Estimates for ideal, clean interfaces

We ran ML-predicted r²SCAN+rVV10 on Al(111) on Hf-ended SrHfO3(010) (orthorhombic perovskite structure) (remark: this method failed a lab check: a work of adhesion's change between two substrates) and found that its work of separation is 1.2 J/m².
We ran ML-predicted r²SCAN+rVV10 on the Os(0001) [P63/mmc]/Pd4Se(001) [P-421c] interface and found that its work of separation is 4.21 J/m².
When the Ta(100) [Im-3m]/Sb2Te3(0001) [R-3m] interface is calculated with ML-predicted r²SCAN+rVV10 (remark: this method failed a lab check: work of separation), the work of separation is 2.68 J/m².
We ran ML-predicted r²SCAN+rVV10 on the LiZnN(100) [F-43m]/AlAs(110) [F-43m] interface and found that its work of separation is 0.7 J/m².